Machine-learned estimates follow: all values approximate what the named method would give, and none is a calculation or measurement. Some random noise has been added.

Entry for the Gd/Si(001) interface with a single Hf interstitial (remark: an idealized interface): ML-estimated r2SCAN interfacial segregation energy = -2.5 eV.
In ML-estimated HSE06, the full dissociation energy (cost of separating the cluster into a vacancy and individual dopants, all neutral) associated with a vacancy decorated with one Al and three Sn on adjacent substitutional sites in Ge is 2.43 eV.
The dopant segregation energy (positive if the dopant prefers the semiconductor interior to every interface site) obtained with ML-estimated r2SCAN for the LaSi2 (ThSi2 type)/Ge(001) heterointerface hosting B on a host lattice site (remark: an idealized interface) is about -0.76 eV.
Using ML-estimated HSE06, we find that the binding energy (neutral pair relative to its separate neutral parts, positive if bound) for a single Zr interstitial and Se substituting for Ge side by side in Ge (Fd-3m) is about 1.6 eV.
If you need the complex binding energy (sum of the two neutral formation energies minus that of the neutral pair) for the nearest-neighbour configuration of vanadium substituting for In and one F atom in place of a host As atom in InGaAs2, ML-estimated HSE06 gives 0.4 eV.
Result for the H interstitial at the buried interface of Sr-covered Ge(001) (remark: an idealized interface), ML-estimated r2SCAN level, bulk-to-interface segregation energy: -2.2 eV.
At the ML-estimated r2SCAN+rVV10 level, the work of adhesion (energy per area to part the interface into relaxed surfaces, leaving the impurity where the energy is lower) for the CuAu(101)/Si-ended La2SiO5(010) (X1 oxyorthosilicate structure) junction incorporating B at an areal density of 12.9 nm^-2 (remark: this method failed a lab check: a work of adhesion's change between two substrates) is 1.2 J/m².
We consider litharge-type SnO containing the Ag_i defect and interstitial Zr as nearest neighbours, for which the ML-estimated HSE06 pairing energy (isolated neutral defects minus neutral pair, positive if bound) is 0.70 eV.
With ML-estimated HSE06, the binding energy of the added interstitial for Si containing the Na interstitial attached to a single Zn2V defect (remark: all defects neutral) is 2.8 eV.
Question: For an interface between HfW2 and Si(110) containing an extra Al atom between lattice sites (remark: an idealized interface), what is the dopant segregation energy (best interface site relative to the semiconductor interior, negative if the interface is preferred) in ML-estimated r2SCAN? Answer: -1.8 eV.
The ML-estimated HSE06 data give the pair binding energy (energy of the isolated neutral defects minus that of the neutral pair) for the 1NN complex of one S atom in an interstitial position with Zr on the B sublattice in BAs (F-43m) as 3.36 eV.
Note on Hf at an interstitial site at the interface between Ni3Ge and Si(110) (remark: an idealized interface): interfacial segregation energy (energy at the preferred interface site, taking the semiconductor interior as zero) with ML-estimated r2SCAN is -3.4 eV.
The entry for the nearest-neighbour configuration of Cu substituting for In and the Na_In substitutional defect in bixbyite In2O3 records the ML-estimated HSE06 defect-pair binding energy (all species neutral, positive for attraction) as about 1.0 eV.
With exchange and correlation described by ML-estimated r2SCAN+rVV10, the relaxed work of adhesion for Mo2N(001) (anti-anatase structure) covered first with 7.4e14 Cl atoms per square centimetre and then with Cu(111) (remark: this method has passed no lab check, and failed one on pairs that react) is about 0.6 J/m².
Within the ML-estimated HSE06 approximation, the association energy (energy released on pairing, with all species neutral) for the S-on-O substitution as a nearest neighbour of one Bi atom in place of a host O atom in SiO2 (P3221) takes the value -0.5 eV.
